Machine-learning estimates (not calculations):

ML-r2SCAN+rVV10 run on tetragonal NbPd₃ (112) on top of cubic SrF₂ (110), coincidence cell 2 finished: shortest distance across = 2.06 Å
ML-r2SCAN+rVV10 run on monoclinic Bi₂O₃ (010) on top of trigonal SiO₂ (101̄0) finished: shortest distance across = 1.58 Å